Surrogate-model predictions for real and hypothetical materials.

F₃NZn₃ (Pm3̄m), neutral V_{N} defect, N-rich conditions | ML-r²SCAN | energy of formation 2.96 eV